Surrogate-model predictions

monoclinic HfO2 in P21/c, Sc on the Hf sublattice directly beside one N atom in an interstitial position / ML-estimated HSE06 / binding energy of the pair in charge state 0 0.62 eV
sapphire (Al2O3), Ag_Al-Ge_Al complex / ML-predicted HSE06 (remark: shallow levels aren't counted) / thermodynamic charge transition level (-1/-3) from the valence band 6.41 eV
SiC in F-43m, vacancy-mediated Lu_Si (V_Si partner), q = -1, 3C / estimated r2SCAN / kinetic barrier to long-range diffusion 4.62 eV